formula  theory  unrelaxed work of separation [J/m²]
1L-ZrS₃ in contact with TaS₂  ML-r2SCAN+rVV10  0.28
1L-HfS₂ in contact with Cu(100)  ML-r2SCAN+rVV10  1.08